In place of calculations or measurements, all entries below give a machine-learned model's estimate of what the named method would yield. Some random noise has been added.

The ML-predicted HSE06 functional places the binding energy (positive if they attract) (between neutral defects) for Zr-site Hf adjacent to the Al interstitial (Hf_Zr–Alᵢ) in ZrSiO₄ (#141) at about 1.2 eV.
Note that the ML-predicted HSE06 Eb (positive if bound) for neutral pair from neutral constituents for chlorine replacing oxygen adjacent to the cobalt interstitial (Cl_{O}–Coᵢ) in tetragonal strontium titanium oxide is about 0.12 eV.
Entry for interstitial Ti next to interstitial Zr in C (Fd-3m): ML-predicted HSE06 pair binding energy for neutral pair from neutral constituents (isolated defects minus complex) = about 5.83 eV.
This section concerns the defect in Ge made by adding a single Nb interstitial to the C3V complex (remark: all defects neutral), whose binding energy of the added interstitial in ML-predicted HSE06 is 5.5 eV.
We report the ML-predicted HSE06 binding energy (positive if they attract) (between neutral defects) for Pd_i-F_i in beta-gallium(III) oxide as 3.3 eV.
The ML-predicted HSE06 binding energy of the complex (neutral pair from neutral constituents, positive means attraction) for a Ru–La defect pair (Ru_i–La_Si) in zinc-blende Si0.5Ge0.5 (compositionally ordered alloy) is 1.74 eV.
Checked the ML-predicted r2SCAN segregation energy (final minus initial energy as the dopant leaves the semiconductor interior for the best interface site) for one W atom in an interstitial position where Gd₅Si₃ meets Si(111) (remark: an idealized interface) and got -3.5 eV.
Question: For interstitial Pt next to interstitial W in anatase TiO2 (I41/amd), what is the binding energy (positive if they attract) (between neutral defects) in ML-predicted HSE06? Answer: about 0.43 eV.
The short answer is that the ML-predicted r2SCAN+rVV10 relaxed separation work (lower of the values for leaving the impurity on the film or on the substrate) for the Zr(0001)/Sc₂O₃(110) interface with 1.2e15 atoms/cm² of Ti (remark: this method failed a lab check: a work of adhesion's change between two substrates) is 2.58 J/m².
The ML-predicted r2SCAN work of separation after relaxation for the Ca(111)/TiN(110) stack with B at 1.38 monolayer coverage between the layers (remark: not checked against measurements) is 2.5 J/m².
The ML-predicted HSE06 number for the binding energy (positive if they attract) (between neutral defects) of substitutional Ag paired with substitutional Bi (AgGe–BiGe) in Ge (germanium) is 1.25 eV.
For NiGe (MnP type) on Si(001) with one vanadium atom in an interstitial position at the interface (remark: an idealized interface), ML-predicted r2SCAN gives the dopant segregation energy (positive if the dopant prefers the semiconductor interior to every interface site) as -2.0 eV.
For the nickel–nitrogen complex (Ni_Ge–N_i) in germanium (Ge), the ML-predicted HSE06 pair binding energy (neutral defects, energy released on pairing) is 1.3 eV.
ML-predicted r2SCAN predicts the relaxed separation work (lower of the values for leaving the impurity on the film or on the substrate) for Pd(111) on MoB(112) with Cl at a coverage of 3/4 ML where the two meet (remark: not checked against measurements) to be about 0.6 J/m².
With exchange and correlation described by ML-predicted HSE06, the binding energy (positive if they attract) (between neutral defects) for a pair made of an aluminum interstitial and substitutional manganese on the titanium site in tetragonal strontium titanium trioxide (I4/mcm, #140) is 4.1 eV.
The ML-predicted r2SCAN result for the separation energy per unit area (after relaxation, impurity kept on the side that minimizes the energy) of Hf-ended HfB₂(0001) covered first with S at 7.8 atoms per nm² and then with TiN(001) (remark: not checked against measurements) is about 0.63 J/m².
